Approximate values from a learned model for materials that may not exist

K$_{0.5}$Ag$_{0.5}$SbO$_{3}$/Ca$_{0.5}$Pb$_{0.5}$SnO$_{3}$ interface on a (001) SrTiO$_{3}$ substrate; an ML model of a dielectric-dependent hybrid + SOC (remark: this method failed a lab check); hole barrier from the first layer into the second -0.41 eV